Estimated by a model fitted to DFT

Within ML-estimated HSE06, the nearest-neighbour pair of the B_Al substitutional defect and K at an interstitial site in α-Al2O3 is found to have a binding energy (positive if they attract) (Fermi level at mid-gap) of 0.57 eV.
Within ML-estimated r2SCAN, the 0 state of interstitial Pd atoms in HfO2 (space group Pca21) (polar orthorhombic) is found to have a migration barrier of 1.18 eV.
Within ML-HSE06, interstitial Mn next to interstitial Mn in monoclinic ZrO2 (space group P21/c) (remark: shallow levels aren't counted) is found to have a +6/+4 level relative to the VBM of 1.5 eV.
N replacing an O atom paired with a Na atom at an interstitial site in bixbyite In2O3 was studied in estimated HSE06, where its binding energy (positive if they attract) (Fermi level at the conduction band's bottom) equals 0.49 eV.
The nearest-neighbour pair of the Ge_Ga substitutional defect and Ca substituting for Ga in wurtzite GaN was studied in ML-HSE06 (remark: shallow levels aren't counted), where its ε(+1/0) above the valence band maximum equals 0.18 eV.
Within ML-estimated HSE06, the Na_i defect with the Ca-on-Ge substitution as its nearest neighbour in rutile GeO2 (space group P42/mnm) (remark: shallow levels aren't counted) is found to have a location of ε(0/-1) above the valence band edge of 0.92 eV.
Within ML-estimated HSE06, a single F atom replacing Si as a nearest neighbour of the O_C substitutional defect in 4H-SiC (remark: shallow levels aren't counted) is found to have a (-1/-2) level measured from the valence band maximum of 3.07 eV.
Migration of interstitial In in SnO2 (space group P42/mnm) (rutile, charge +1) was studied in ML-r2SCAN, where its migration barrier equals 0.55 eV.
Mo occupying one Ga site directly beside Li occupying one Ga site in ZB GaAs was studied in estimated HSE06, where its binding energy of the pair in charge state -1 equals 0.7 eV.
Within ML-HSE06, Si on C's site next to interstitial C in diamond (C) (remark: shallow levels aren't counted) is found to have an energy of the 0/-1 transition above the valence band top of 3.33 eV.
Within ML-estimated HSE06, Bi occupying one Si site with the Ag-on-Si substitution as its nearest neighbour in Si-I (remark: shallow levels aren't counted) is found to have a ε(0/-1) − E_V of 0.74 eV.
Within surrogate HSE06, the B_N substitutional defect immediately neighbouring Y occupying one B site in bulk hexagonal BN is found to have a pair binding energy (B_N(0) + Y_B(0) → B_N–Y_B(0)) of 0.98 eV.
Within surrogate r2SCAN, Sn_i(+1) in Si3N4 (space group P63/m) (β-phase) is found to have an energy barrier for diffusion (excluding formation) of 0.18 eV.
One C atom in place of a host Si atom and Ga occupying one Ge site on neighbouring sites in SiGe, ordered as zinc blende (the real alloy is random) was studied in ML-HSE06, where its binding energy for E_F pinned at the valence band's top equals 0.24 eV.
The nearest-neighbour configuration of the P-on-Te substitution and Mo occupying one Zn site in zinc-blende ZnTe was studied in ML-estimated HSE06, where its stabilization energy of the pair in Mo_Zn(0) + P_Te(-1) → Mo_Zn–P_Te(-1) equals 0.23 eV.
A single H interstitial in the first coordination shell of one Na atom in an interstitial position in quartz (SiO2) (space group P3221) was studied in ML-HSE06, where its neutral complex dissociation energy equals 4.47 eV.
Within ML-predicted HSE06, a complex of Be substituting for Zr and a vacant Zr site in HfZrO4 (space group Pc) (an ordered alloy) (remark: shallow levels aren't counted) is found to have a -4/-6 thermodynamic level (from VBM) of 2.46 eV.
Within ML-predicted HSE06, Lu on the Ga sublattice adjacent to Al occupying one Ga site in crystalline InGaZnO4, with Ga and Zn ordered in rows (remark: shallow levels aren't counted) is found to have a +1/0 charge-state transition energy above the VBM of 0.12 eV.
Within ML-predicted HSE06, interstitial F paired with Sc at a site normally held by Ga at nearest-neighbour distance in zinc-blende GaSb (remark: shallow levels aren't counted) is found to have a +1/-1 thermodynamic level (from VBM) of 0.07 eV.
Within ML-predicted HSE06, a C atom occupying an O site next to an In_Mg substitution in B1 MgO is found to have a binding energy of the complex formed via C_O(0) + In_Mg(+1) → C_O–In_Mg(+1) of 0.35 eV.
A Cu interstitial next to a Mn interstitial in anatase (TiO2) was studied in ML-predicted HSE06, where its association energy for Cu_i(+2) + Mn_i(+6) → Cu_i–Mn_i(+8) equals -0.99 eV.
Within ML-estimated HSE06, the Zr_Ce-V_O complex in ceria (CeO2) (space group Fm-3m) is found to have a neutral binding energy of -0.22 eV.
Within surrogate HSE06, P on La's site next to Si on La's site in hexagonal La2O3 is found to have a binding energy (Fermi level at mid-gap) of 0.55 eV.
The Y_W-O_i complex in 2H-WS2 (space group P63/mmc) was studied in ML-predicted HSE06 (remark: shallow levels aren't counted), where its -1/-2 ionization level above the VBM equals 0.86 eV.